{"compound": "Ba2Ti3Se8", "space_group": "C2/m, monoclinic", "method": "ML-r²SCAN+rVV10", "mean electron effective mass [m_e]": 1.44}
{"compound": "HfTiAl(01-12)", "space_group": "P-3m1, trigonal", "method": "ML-r2SCAN", "work function [eV]": 4.01}
{"compound": "Hf2CoGa3", "space_group": "R-3m", "system": "(11-23) surface", "method": "ML-r2SCAN", "work function [eV]": 4.16}
{"compound": "glassy GeO2–Al2O3–ZrO2 (58.7 mol% GeO2, 19.8 mol% Al2O3, 21.6 mol% ZrO2)", "method": "ML-r²SCAN+rVV10", "remark": "a learned potential made the glass", "Young's modulus [GPa]": 98}
{"compound": "CsTlMgBr6", "space_group": "P312", "method": "ML-r²SCAN+rVV10", "hole mass [m_e]": 6.9}
{"compound": "ordered NaCdCo3Te0.5Se3.5", "space_group": "P6_1, hexagonal", "method": "ML-r2SCAN", "remark": "without LO-TO splitting", "highest zone-center phonon frequency [cm-1]": 258}
{"compound": "amorphous Ga78La22 oxide", "method": "ML-r2SCAN", "remark": "a learned potential made the glass", "formation energy [eV/atom]": -2.56}
{"compound": "Rb3ScNb2O8", "space_group": "P-3m1, trigonal", "method": "ML-r2SCAN", "remark": "without LO-TO splitting", "highest zone-center phonon frequency [cm-1]": 924}
{"compound": "W(110) on Li3PO4(110) (lithiophosphate structure)", "method": "ML-r²SCAN+rVV10 with HSE06 band edges", "electron barrier [eV]": 4.23}
{"compound": "Ti2Co3Ni3(11-24)", "space_group": "P6_3/mmc, hexagonal", "method": "ML-r2SCAN", "work function [eV]": 4.43}
{"compound": "As4N3", "space_group": "P-43m, cubic", "method": "ML-r2SCAN", "formation energy [eV/atom]": 0.26}
{"compound": "ordered Hf0.8Zr0.2N(310)", "space_group": "I4/m, tetragonal", "method": "ML-r2SCAN", "surface energy [J/m2]": 1.67}
{"compound": "Sr2CoN", "space_group": "P4/mmm", "method": "ML-r2SCAN", "phonon-limited resistivity at 300 K [μΩ cm]": 20.6}
{"compound": "InAsSb (12.5% Sb)/In0.625Al0.125Ga0.25As0.0625P0.9375 heterojunction, pseudomorphic on InAs(001)", "method": "ML-HSE06 + SOC", "remark": "this method failed a lab check", "hole barrier from the first layer into the second [eV]": 0.30}
{"compound": "glassy BaO–Nb2O5–La2O3–Bi2O3 (50.7 mol% BaO, 21.6 mol% Nb2O5, 16.4 mol% La2O3, 11.2 mol% Bi2O3)", "method": "ML-r²SCAN with HSE06's shift", "remark": "a learned potential made the glass; this method failed a lab check", "estimated Tauc gap [eV]": 4.15}
{"compound": "ZrSi(001) grown on Cu2CdSiSe4(010)", "method": "ML-r²SCAN+rVV10", "remark": "this method failed a lab check", "work of separation [J/m²]": 1.15}
{"compound": "cubic copper oxyselenite", "method": "ML-HSE06", "formation energy [eV/atom]": -0.70}
{"compound": "GeSF2", "space_group": "Pnna", "method": "ML-r²SCAN+rVV10", "mean electron effective mass [m_e]": 0.63}
{"compound": "glassy Ga20Ge26Si4Se50 (at.%)", "method": "ML-r²SCAN+D3", "remark": "a learned potential made the glass", "estimated gap without tail states [eV]": 1.65}
{"compound": "Zr2CoAl7In4", "space_group": "P4/nmm, tetragonal", "method": "ML-r2SCAN", "estimated band gap [eV]": 0.00}
{"compound": "Rh2ZrS5", "space_group": "C2/m, monoclinic", "method": "ML-r²SCAN+rVV10", "formation energy [eV/atom]": -0.99}
{"compound": "Al5C", "space_group": "Cmmm", "system": "(010) surface", "method": "ML-r2SCAN", "work function [eV]": 4.18}
{"compound": "Al2V3O6(0001)", "space_group": "P-3m1, trigonal", "method": "ML-r2SCAN", "ionization energy [eV]": 3.26}
{"compound": "copper chromate", "space_group": "I4_1/amd, tetragonal", "system": "neutral O vacancy (VO), μ_O at the O-rich limit", "method": "ML-r2SCAN", "formation energy [eV]": 2.20}
{"compound": "C11H12ClFNb2O2", "space_group": "P-1, triclinic", "method": "ML-r²SCAN+rVV10", "formation energy [eV/atom]": -0.45}
{"compound": "Cs3NaZn2Cl8", "space_group": "P-3m1", "method": "ML-r²SCAN+rVV10", "mean electron effective mass [m_e]": 0.44}
{"compound": "amorphous Al2O3 with a CaIr metal gate", "method": "ML-r2SCAN", "remark": "a learned potential made the glass; this method failed a lab check", "effective work function [eV]": 3.32}
{"compound": "glassy La2O3–B2O3 (53 mol% La2O3, 47 mol% B2O3)", "method": "ML-r²SCAN with HSE06's shift", "remark": "a learned potential made the glass; this method failed a lab check", "estimated Tauc gap [eV]": 5.98}
{"compound": "molybdenum sulfide selenide", "space_group": "P-6m2, hexagonal", "system": "Ta substitutional on Mo (TaMo), at the allowed chemical potentials that minimize its formation energy", "method": "ML-r²SCAN+rVV10 with HSE06 band edges", "remark": "further charges may be stable", "formation energy with Fermi level in mid gap [eV]": -0.26}
{"compound": "TlFeO(CO3)", "space_group": "P6_3/m, hexagonal", "method": "ML-r²SCAN+U", "shear modulus [GPa]": 23.3}
{"compound": "RbGeIO6", "space_group": "P6_322, hexagonal", "method": "ML-r2SCAN", "static dielectric constant": 6.7}
{"compound": "Cd4Ni2N", "space_group": "Fd-3m, cubic", "system": "Ni/Cd site exchange, charge: 0", "method": "ML-r2SCAN", "energy to exchange two nearby atoms [eV]": 1.29}